Surrogate-model predictions

P42/mnm Ti2N(110) deposited on I4/m Nb5Te4(110)
functional: estimated r2SCAN+rVV10
work of separation: 2.3 J/m²

Cmcm ScGe2(021) deposited on Pm-3m CsCl(110)
functional: estimated r2SCAN+rVV10
remark: this method failed a lab check: work of separation
work of separation: 0.4 J/m²